Estimated by a model fitted to DFT

Si3N4, Mg(i) carrying total charge 0, β-phase by estimated HSE06 → migration barrier 0.33 eV
TiO2 (P42/mnm), Y atom at an interstitial site carrying total charge +3, rutile by ML-predicted HSE06 → rate-limiting migration barrier 1.19 eV
AlN (P63mc), vanadium migration by the interstitial mechanism, wurtzite, charge +1 by estimated DFT (r2SCAN) → migration barrier 2.41 eV
ZrO2 (P42/nmc), migration of interstitial Ru, tetragonal, charge +3 by ML-predicted HSE06 → long-range migration barrier 2.61 eV
MgO (Fm-3m), interstitial P diffusion, rock-salt, charge +5 by ML-estimated r2SCAN → migration barrier 3.33 eV
Ge (Fd-3m), Au in interstitial configuration in the +1 charge state, diamond-cubic by ML-predicted r2SCAN → migration barrier 0.2 eV
fluorite CaF2, interstitial Au atoms in the +1 charge state by ML-r2SCAN → migration barrier 1.22 eV
Al2O3 (R-3c), P_O bound to a nearest-neighbour O vacancy in charge state +1, corundum by ML-r2SCAN → diffusion barrier 3.03 eV
InGaZnO4 (IGZO) (P2/m), interstitial vanadium diffusion, ordered crystalline, charge state +1 by surrogate HSE06 → migration barrier 0.87 eV
diamond, -1 state of the Fe_C-V_C pair by ML-r2SCAN → diffusion barrier 7.47 eV
rutile SnO2, Mo on interstitial sites, q = +2 by ML-r2SCAN → long-range migration barrier 1.12 eV
Ga2O3 (C2/m), migration of interstitial Te, β-phase, charge 0 by ML-predicted r2SCAN → migration energy 0.35 eV
zinc-blende ZnS, Hf on interstitial sites carrying total charge +1 by surrogate r2SCAN → long-range migration barrier 1.4 eV
SiC (P63mc), +1 state of Y_C with a neighbouring V_C, 4H by ML-predicted r2SCAN → migration barrier 5.25 eV
zinc-blende ZnTe, interstitial N atom in the -2 charge state by ML-predicted HSE06 → migration barrier 1.19 eV
LiTaO3, Y atom at an interstitial site, q = +3, rhombohedral by ML-estimated r2SCAN → migration enthalpy 2.42 eV
GaSb (F-43m), interstitial La atoms in charge state +3, zinc-blende by ML-HSE06 → migration barrier 1.43 eV
HfO2, Si atom at an interstitial site with charge 0, monoclinic by ML-estimated r2SCAN → migration barrier 2.3 eV
InGaAs2 (P-4m2), Mo interstitial in the 0 charge state, ordered zinc-blende by estimated r2SCAN → migration barrier 0.63 eV
ZrSiO4, interstitial Al atom in the +1 charge state, zircon-type by surrogate HSE06 → activation energy for migration 1.19 eV
HfSiO4 (I41/amd), P hopping via vacancies, zircon-type, on O's site, paired with a vacancy of O, charge -1 by surrogate HSE06 → hopping barrier for long-range diffusion 4.05 eV
silicon, diffusing Hf interstitials in the +2 charge state by estimated HSE06 → long-range migration barrier 1.95 eV
ZnSe (F-43m), +1 state of the Pd interstitial, zinc-blende by ML-estimated r2SCAN → hopping barrier for long-range diffusion 0.24 eV
Y3Al5O12 (Ia-3d), interstitial Pd carrying total charge 0, garnet by ML-HSE06 → migration barrier 0.52 eV
NiSi2, vacancy-mediated Ga_Ni (V_Ni partner), fluorite-type by ML-r2SCAN → migration enthalpy 3.39 eV
GaAs (F-43m), Ga-site Ta with an adjacent Ga vacancy in the -1 charge state, zinc-blende by surrogate r2SCAN → energy barrier for diffusion (excluding formation) 1.98 eV
InP (F-43m), mobile interstitial Cr [+3], zinc-blende by ML-estimated HSE06 → migration barrier 1.54 eV
Cu2O (Pn-3m), P(i) [-1], cuprite by ML-r2SCAN → migration enthalpy 0.8 eV
ZnO (P63mc), Pd in interstitial configuration in the +3 charge state, wurtzite by ML-predicted r2SCAN → migration enthalpy 0.96 eV
GeO2, +4 state of interstitially diffusing Pt, rutile by estimated r2SCAN → long-range migration barrier 2.13 eV
WC-type TaN, vacancy-mediated vanadium diffusion on the N sublattice by ML-predicted r2SCAN → migration barrier 4.71 eV
YF3, B in interstitial configuration carrying total charge -1, orthorhombic by estimated HSE06 → hopping barrier for long-range diffusion 1.07 eV